Approximate values: calculated results with some random noise added.

Entry for a Rh2P contact on AlGaN2(0001) (remark: this method failed its lab check): approximate r2SCAN with HSE06 band edges hole barrier = 2.28 eV.
Result for crystalline ZrN on amorphous ZrO2 with 2 O/nm² between them (remark: a learned potential made the glass; doubtful), approximate r2SCAN with HSE06 band edges level, hole barrier: about 4.65 eV.
In approximate r2SCAN with HSE06 band edges, the hole barrier associated with an IrGa contact on diamond(001) (remark: this method failed its lab check) is 0.21 eV.
The approximate r2SCAN with hybrid band edges data give the hole barrier for a-Sr0.7Si0.3O1.3/4H-SiC (remark: a learned potential made the glass) as about 1.19 eV.
System: monolayer Bi2Se3 supported on 1T-TaS2 (remark: this method failed a lab check: a barrier's change between two contacts, against spectra); functional: approximate r2SCAN+rVV10 with HSE06 band edges; hole barrier: about 0.7 eV.
For amorphous Ga0.6Ba0.4O1.3 on GaN (remark: a learned potential made the glass), we find the approximate r2SCAN with hybrid band edges hole barrier to be about 0.21 eV.
The value we adopt for the approximate r2SCAN with HSE06 band edges hole barrier of a crystalline WZr/a-HfO2 gate stack, interfacial oxygen 7 nm⁻² (remark: a learned potential made the glass; doubtful) is 4.20 eV.
With the approximate r2SCAN with HSE06 band edges functional, the hole barrier for RhGe on AlGaSb2(001) (remark: this method failed a lab check: a barrier's change between two contacts on one III–V crystal; this method failed a lab check: a barrier's change between two nitrides or other such compounds on Si or Ge) works out to 0.78 eV.
For a Re contact on H-terminated diamond(001) (remark: this method failed its lab check), the hole barrier expected from approximate r2SCAN with HSE06 band edges is about 0.36 eV.
Going by approximate r2SCAN+rVV10 with HSE06 band edges, the hole barrier for monolayer PbI2 supported on Hf(0001) (remark: the sheet didn't stay whole; this method failed a lab check: a barrier's change between two contacts, against spectra) should be about 1.7 eV.
Question: For monolayer WS2 on Al(110) (remark: this method failed a lab check: a barrier's change between two contacts, against spectra), what is the hole barrier in approximate r2SCAN+rVV10 with HSE06 band edges? Answer: about 1.36 eV.
Going by approximate r2SCAN+rVV10 with HSE06 band edges, the hole barrier for monolayer BiOCl supported on NbN(100) (remark: this method failed a lab check: a barrier's change between two contacts, against spectra) should be 3.85 eV.
